Estimates from a network trained on simulations for real and hypothetical materials (not first-principles results).

Calculations on Zn3Co on an a-ZrO2 substrate with ML-DFT (r2SCAN) (remark: a learned potential made the glass) yield an ideal work of separation with unrelaxed surfaces of 0.9 J m-2.
With ML-DFT (r2SCAN), we obtain for W3Al on an a-HfO2 substrate (remark: a learned potential made the glass) an ideal work of separation with unrelaxed surfaces of 2.6 J m-2.
With ML-DFT (r2SCAN), we obtain for crystalline ZrC on amorphous SiO2 (remark: a learned potential made the glass) an ideal work of separation with unrelaxed surfaces of 1.2 J m-2.
Calculations on crystalline Au3V on an a-Al2O3 substrate with ML-DFT (r2SCAN) (remark: a learned potential made the glass) yield an ideal work of separation with unrelaxed surfaces of 1.2 J m-2.
Calculations on Ga3Tl on an a-Al2O3 substrate with ML-DFT (r2SCAN) (remark: a learned potential made the glass) yield an ideal work of separation with unrelaxed surfaces of 0.5 J m-2.
Calculations on crystalline Pd3Zr on an a-ZrO2 substrate with ML-DFT (r2SCAN) (remark: a learned potential made the glass) yield an ideal work of separation with unrelaxed surfaces of 3.1 J m-2.
With ML-DFT (r2SCAN), we obtain for V3Sn on an a-HfO2 substrate (remark: a learned potential made the glass) an ideal work of separation with unrelaxed surfaces of 1.3 J m-2.
With ML-DFT (r2SCAN), we obtain for PbTa on an a-HfO2 substrate (remark: a learned potential made the glass) an ideal work of separation with unrelaxed surfaces of 0.3 J m-2.
Calculations on Re3Zr on an a-HfO2 substrate with ML-DFT (r2SCAN) (remark: a learned potential made the glass) yield an ideal work of separation with unrelaxed surfaces of 3.3 J m-2.
With ML-DFT (r2SCAN), we obtain for Ag3In on an a-Al2O3 substrate, interfacial oxygen 7 nm⁻² (remark: a learned potential made the glass) an ideal work of separation with unrelaxed surfaces of 2.9 J m-2.
With ML-DFT (r2SCAN), we obtain for Lu3Au on amorphous Al2O3 (remark: a learned potential made the glass) an ideal work of separation with unrelaxed surfaces of 3.8 J m-2.
Calculations on Hf3Mo on an a-HfO2 substrate with ML-DFT (r2SCAN) (remark: a learned potential made the glass) yield an ideal work of separation with unrelaxed surfaces of 3.7 J m-2.